Estimates, from a fitted model

Each compound, then its ML-estimated atomic volume [Å^3]
Ta4GaNi4Sb4, 17.29
SrAu3O, 18.98
Li2Zn2Se3O12 (Pbcn), 12.33
Cs3Al2Sb3SO15, 15.31
S2WTeO7, 15.44
potassium tetrafluoroindate, 15.87
RbEuPS4, 26.8
Pr2B10Ni, 10.26